Machine-learned estimates follow: all values approximate what the named method would give, and none is a calculation or measurement. Some random noise has been added.

Property: impurity-modified work of separation; system: an overlayer of Rh (111) on ThO$_2$ (111) with 0.67 ML of nitrogen at the buried interface (remark: this method failed a lab check: a work of adhesion's change between two substrates); surrogate r2SCAN+rVV10 value: 1.06 J/m².
The entry for Zr-terminated Zr$_2$SnC (0001) covered first with 4.1 boron atoms per square nanometre and then with CuZn (110) (remark: not checked against measurements) records the surrogate DFT (r2SCAN) relaxed film-substrate work of separation as 3.36 J/m².
The predicted separation energy per unit area (after relaxation, impurity kept on the side that minimizes the energy) for a film of Ag (001) on PtCoO$_2$ (01$\bar{1}$2) with 5.8 oxygen atoms per square nanometre at the interface (remark: not checked against measurements), using surrogate DFT (r2SCAN), is about 1.1 J/m².
For Cr (110)/VN (110) with an amount of oxygen equivalent to 0.17 ML between film and substrate (remark: not checked against measurements), the surrogate DFT (r2SCAN) relaxed interfacial work of separation is 3.26 J/m².
Surrogate r2SCAN+rVV10 | Bi (0001)/ThO$_2$ (111) with 9.0e14 atoms/cm² of oxygen between film and substrate (remark: this method failed a lab check: a work of adhesion's change between two substrates) | relaxed separation energy per unit area | 0.6 J/m²
The relaxed separation work (lower of the values for leaving the impurity on the film or on the substrate) for the Ru (0001)/LiF (001) interface after the addition of 6.9 silicon atoms per square nanometre (remark: this method failed a lab check: a work of adhesion's change between two substrates), according to surrogate r2SCAN+rVV10, is 0.5 J/m².
Modelling the Co (0001)/WO$_3$ (001) stack with boron impurities at 5.5e14 cm⁻² between the layers (remark: this method failed a lab check: a work of adhesion's change between two substrates) with surrogate r2SCAN+rVV10, one finds that the relaxed separation work (lower of the values for leaving the impurity on the film or on the substrate) is about 1.4 J/m².
System: the AgMg (110)/MoB$_2$ (10$\bar{1}$4) boundary decorated with carbon at 4.3 atoms per nm² (remark: not checked against measurements); functional: surrogate DFT (r2SCAN); relaxed interfacial work of separation: 2.16 J/m².
What does surrogate r2SCAN+rVV10 give for the relaxed work of separation (impurity left on the energetically preferred surface) of an overlayer of Au (111) on BaO-terminated BaZrO$_3$ (001) with fluorine at an areal density of 4.5 nm^-2 at the buried interface (remark: this method failed a lab check: a work of adhesion's change between two substrates)? about 0.5 J/m².
The surrogate r2SCAN+rVV10 prediction for the relaxed work of separation (cost per unit area of detaching the film, with the impurity on the more favourable face) of an overlayer of Cr (110) on VSi-terminated V$_3$Si (001) with carbon at 4.6 atoms per nm² at the buried interface (remark: this method has passed no lab check, and failed one on pairs that react) is 4.3 J/m².
In the case of the interface between La (001) and YF$_3$ (010) containing an amount of nitrogen equivalent to 1.17 ML (remark: this method failed a lab check: a work of adhesion's change between two substrates), the relaxed separation energy per unit area from surrogate r2SCAN+rVV10 is about 1.4 J/m².
Next is TaN-terminated Ta$_2$N (11$\bar{2}$1) coated with Mo (110), with 4.9 atoms of chromium per square nanometre at the boundary (remark: not checked against measurements), where surrogate DFT (r2SCAN) puts the work of separation after relaxation at about 4.1 J/m².
